Machine-learning estimates for materials that may not exist:

- 1L-BiOI on a Ta(111) electrode: ML-r2SCAN+rVV10 with HSE06 band edges (remark: this method failed a lab check) electron barrier -0.69 eV
- 1L-ZrSe2 on an Ir(100) electrode: ML-r2SCAN+rVV10 with HSE06 band edges (remark: this method failed a lab check) electron barrier 0.50 eV
- monolayer InSe on Ti2CCl2: ML-r2SCAN+rVV10 with HSE06 band edges (remark: this method failed a lab check) electron barrier 0.70 eV
- 1L-HfS2 on an Ag(100) electrode: ML-r2SCAN+rVV10 with HSE06 band edges (remark: this method failed a lab check) electron barrier 0.25 eV
- 1L-ZrS2 on a Co(0001) electrode: ML-r2SCAN+rVV10 with HSE06 band edges (remark: this method failed a lab check) electron barrier 0.41 eV
- monolayer ZrS2 on Au(100): ML-r2SCAN+rVV10 with HSE06 band edges (remark: this method failed a lab check) electron barrier 0.36 eV
- 1L-α-In2Se3 (octahedral In down) on a Hf(0001) electrode: ML-r2SCAN+rVV10 with HSE06 band edges (remark: this method failed a lab check) electron barrier 0.40 eV
- monolayer Bi2Te3 on Sn(100): ML-r2SCAN+rVV10 with HSE06 band edges (remark: this method failed a lab check) electron barrier -0.65 eV
- 1L-PdS2 on a HfTe2 electrode: ML-r2SCAN+rVV10 with HSE06 band edges (remark: this method failed a lab check) electron barrier 0.87 eV
- 1L-ZrS3 on a ZrSiS electrode: ML-r2SCAN+rVV10 with HSE06 band edges (remark: this method failed a lab check) electron barrier 0.24 eV
- monolayer PbI2 on Rh(100): ML-r2SCAN+rVV10 with HSE06 band edges (remark: this method failed a lab check) electron barrier 1.19 eV
- 1L-HfSe2 on a NbN(100) electrode: ML-r2SCAN+rVV10 with HSE06 band edges (remark: this method failed a lab check) electron barrier 0.15 eV
- 1L-GeSe on a Td-WTe2 electrode: ML-r2SCAN+rVV10 with HSE06 band edges (remark: this method failed a lab check) electron barrier 1.45 eV
- 1L-SnO on a graphite electrode: ML-r2SCAN+rVV10 with HSE06 band edges (remark: this method failed a lab check) electron barrier 2.38 eV
- monolayer phosphorene on Ru(11-20): ML-r2SCAN+rVV10 with HSE06 band edges (remark: this method failed a lab check) electron barrier 0.68 eV
- 1L-SnS2 on an Au(111) electrode: ML-r2SCAN+rVV10 with HSE06 band edges (remark: this method failed a lab check) electron barrier 0.17 eV
- monolayer h-BN on Ta2Se: ML-r2SCAN+rVV10 with HSE06 band edges (remark: this method failed a lab check) electron barrier 2.65 eV
- 1L-GeS on a TaN(100) electrode: ML-r2SCAN+rVV10 with HSE06 band edges (remark: this method failed a lab check) electron barrier 0.79 eV
- 1L-ZrS3 on a PdBi2 electrode: ML-r2SCAN+rVV10 with HSE06 band edges (remark: this method failed a lab check) electron barrier 0.06 eV
- 1L-phosphorene on a VTe2 electrode: ML-r2SCAN+rVV10 with HSE06 band edges (remark: this method failed a lab check) electron barrier 0.96 eV
- 1L-PbI2 on a Cu(100) electrode: ML-r2SCAN+rVV10 with HSE06 band edges (remark: this method failed a lab check) electron barrier -0.16 eV
- 1L-ZrSe2 on a CoSi2(111) electrode: ML-r2SCAN+rVV10 with HSE06 band edges (remark: this method failed a lab check) electron barrier 0.30 eV
- monolayer GaTe on Zn(10-10): ML-r2SCAN+rVV10 with HSE06 band edges (remark: this method failed a lab check) electron barrier 0.70 eV
- 1L-Sb2Te3 on a CoSi2(111) electrode: ML-r2SCAN+rVV10 with HSE06 band edges (remark: this method failed a lab check) electron barrier -0.03 eV